formula  space group  method  remark  estimated dE_g/d ln V [eV]
Mn(TeO₂)₂(CrF₆)₂  Fdd2, orthorhombic  ML-r2SCAN+U  -  0.70
Cs₂O (cesium oxide)  Pnma, orthorhombic  ML-r2SCAN+rVV10  -  -4.28
Ba2Ge  Fm-3m  ML-r2SCAN  -  1.39
Cr-Tb-Th compound CrTb₂Th₅  P1̄, triclinic  ML-r2SCAN+U  4f levels left out  1.27
K₂Ga₂O(BO₃)₂  P321, trigonal  ML-r2SCAN  -  -3.30
Sc₃CoNiSn₃O₁₃  Pm, monoclinic  ML-r2SCAN+U  -  -0.71
Eu₃Al₃In₁₀O₂₄ (europium aluminum indium oxide)  R3m, rhombohedral  ML-r2SCAN  -  -1.76
PdSF₂  P2₁, monoclinic  ML-r2SCAN+rVV10  -  1.27
C₁₄H₂₀Cl₂O₁₀  Amm2, orthorhombic  ML-r2SCAN+rVV10  -  0.99
Cu₂MgGeTe₄  I4̄, tetragonal  ML-r2SCAN+rVV10  -  -1.18
LaGd₃V₄O₁₆ (lanthanum gadolinium vanadium oxide)  C222, orthorhombic  ML-r2SCAN  -  -0.54
Al₄N₂O₂Se  C2/m, monoclinic  ML-r2SCAN+rVV10  -  -2.78
K₂SrH₆ (potassium strontium hydride)  Fm3̄m, cubic  ML-r2SCAN  -  1.04
Sr₃Al₃Fe₃Co₅O₁₈  I4₁/acd, tetragonal  ML-r2SCAN+U  -  1.74
SrCrSeO₆  P3̄1c, trigonal  ML-r2SCAN  -  -0.08
C₈H₇Br₂N₃S  P1̄, triclinic  ML-r2SCAN+rVV10  -  1.14
Y2V3I10F3  P-1  ML-r2SCAN+U+rVV10  -  0.49
Gd₂Tl₂Te₃Se  P3̄, trigonal  ML-r2SCAN+rVV10  -  3.68
Ba₁₂Al₈MoW₃O₃₆  Immm, orthorhombic  ML-r2SCAN  -  0.33
ZrOTe  P2₁3, cubic  ML-r2SCAN  -  0.92
SiCH₂  P4/nmm, tetragonal  ML-r2SCAN  -  2.21
BaPbZr₂O₆ (barium lead zirconium oxide)  Pmc2₁, orthorhombic  ML-r2SCAN  -  0.77
ThTe₃O₈  Ia3̄, cubic  ML-r2SCAN  -  0.71
Ca3TaNbO8  P-421c  ML-r2SCAN  -  -0.74
AgGa3Cr2O8(OH)6  R-3m  ML-r2SCAN  -  3.59
Ba3LaInP4  R3m  ML-r2SCAN  -  0.91
RbIn₃Mo₂O₈(OH)₆  R3̄m, rhombohedral  ML-r2SCAN  -  0.89
ZrOS  P2₁3, cubic  ML-r2SCAN  -  0.60
SrLa₂CuO₆ (strontium lanthanum copper oxide)  P1̄, triclinic  ML-r2SCAN+U  -  0.76
LaAl(BO₃)₂  C2, monoclinic  ML-r2SCAN  -  -5.71
PNS  R3̄m, rhombohedral  ML-r2SCAN+rVV10  -  0.39
Ti2H4O6P2Sn2  P21/c  ML-r2SCAN+rVV10  -  1.95